Approximate values from a learned model for real and hypothetical materials

orthorhombic Ba2ScAlSe5 (Cmc2_1) by ML-r²SCAN+rVV10 shifted to the HSE06 gap -> estimated onset above band gap 0.383 eV
CeMn2I8 (C2/m) by ML-r²SCAN+U+rVV10 shifted to the HSE06 gap -> estimated onset above band gap 0.132 eV
triclinic Al3VGaFe3O16 (P-1) by ML-r²SCAN shifted to the HSE06 gap -> estimated onset above band gap 0.080 eV
tetragonal HfTa3SiB3O16 (P-4m2) by ML-r²SCAN shifted to the HSE06 gap -> estimated onset above band gap 0.252 eV
K8GeMo6O24 (C2/m) by ML-r²SCAN shifted to the HSE06 gap -> estimated onset above band gap 0.044 eV
trigonal TlSnTiF6 (P312) by ML-r²SCAN+U+rVV10 shifted to the HSE06 gap -> estimated onset above band gap 0.195 eV
monoclinic Sc2Ti2O5S2 (C2/m) by ML-r²SCAN shifted to the HSE06 gap -> estimated onset above band gap 0.665 eV
hexagonal MnO(SeO4) (P-6c2) by ML-r²SCAN+U shifted to the HSE06 gap -> estimated onset above band gap 0.138 eV